# ML estimates for materials that may not exist

ML-r2SCAN meta-GGA run on amorphous Fe72B22P6 (remark: a learned potential made the glass) finished: mass density = 7.1 g cm⁻³
ML-r2SCAN+rVV10 run on amorphous Si0.92Ca0.08O0.245N1.117 (remark: a learned potential made the glass) finished: mass density = 2.9 g cm⁻³
ML-r2SCAN+rVV10 run on amorphous (TiO2)0.59(ZnO)0.41 (remark: a learned potential made the glass) finished: mass density = 4.5 g cm⁻³
ML-r2SCAN+rVV10 run on amorphous (SiO2)0.627(Al2O3)0.183(HfO2)0.189 (remark: a learned potential made the glass) finished: mass density = 3.6 g cm⁻³
ML-r2SCAN+rVV10 run on amorphous Pd69Hf31 oxide (remark: a learned potential made the glass) finished: mass density = 7.3 g cm⁻³
ML-r2SCAN meta-GGA run on amorphous Hf41Ti55P4 (remark: a learned potential made the glass) finished: mass density = 9.0 g cm⁻³
ML-r2SCAN+rVV10 run on amorphous (HfO2)0.83(TiO2)0.17 (remark: a learned potential made the glass) finished: mass density = 8.7 g cm⁻³
ML-r2SCAN+rVV10 run on amorphous (Ta2O5)0.389(WO3)0.611 (remark: a learned potential made the glass) finished: mass density = 6.4 g cm⁻³